Every entry in this file is a machine-learned estimate of what the listed functional would return, not a calculated or measured result. Some random noise has been added.

The value we adopt for the estimated HSE06 binding energy (neutral pair relative to its separate neutral parts, positive if bound) of the 1NN complex of a single S interstitial with a single H atom replacing C in SiC (F-43m) is 6.83 eV.
When an adsorbed Nb atom adjacent to Sb on the Te sublattice in monolayer MoTe2 is treated with estimated HSE06, the binding energy (cost of moving the two defects far apart, all species neutral) is 0.46 eV.
Estimated HSE06 | the 1NN complex of a single Al atom replacing Hf with one Au atom in an interstitial position in HfZrO4 (Pc) | binding energy (cost of moving the two defects far apart, all species neutral) | about 2.8 eV
Modelling Bi occupying one Se site immediately neighbouring substitutional Cd on the Mo site in monolayer MoSe2 with estimated HSE06, one finds that the neutral-pair binding energy is 1.5 eV.
Within the estimated HSE06 approximation, the pair binding energy (energy of the isolated neutral defects minus that of the neutral pair) for SiO2 with H substituting for O sitting right next to the As-on-Si substitution takes the value 4.6 eV.
In estimated HSE06, the pair binding energy (neutral charge states, negative if unbound) associated with the nearest-neighbour pair of Sc substituting for Ga and a single Mo interstitial in In0.5Ga0.5As, with In and Ga in alternate (001) planes (the real alloy is mostly random) is 0.80 eV.
According to estimated HSE06, the defect binding energy (pair and separate parts all uncharged, positive means bound) for the first-neighbour pair formed by the H-on-P substitution and one Pt atom in place of a host Ga atom in zinc-blende GaP equals 1.5 eV.
If estimated HSE06 is used for the Cr adatom adjacent to Cu substituting for Te in monolayer MoTe2, the resulting pair binding strength (energy by which the neutral pair lies below its separate neutral constituents) is 0.5 eV.
Next is one Ni atom in an interstitial position with the Si monovacancy as its nearest neighbour in SiC (P63mc), where estimated HSE06 puts the neutral binding energy (referenced to the two isolated neutral defects, positive if pairing is favoured) at about 7.1 eV.
Estimated HSE06 predicts the defect-pair binding energy (all species neutral, positive for attraction) for a defect pair in monolayer MoS2 with La on the Mo sublattice next to a single N adatom to be 1.68 eV.
The estimated HSE06 prediction for the binding energy (cost of moving the two defects far apart, all species neutral) of a complex of the Zr_Ga substitutional defect and the Nb-on-Ga substitution at nearest-neighbour separation in Ga2O3 (C2/m) is 0.1 eV.
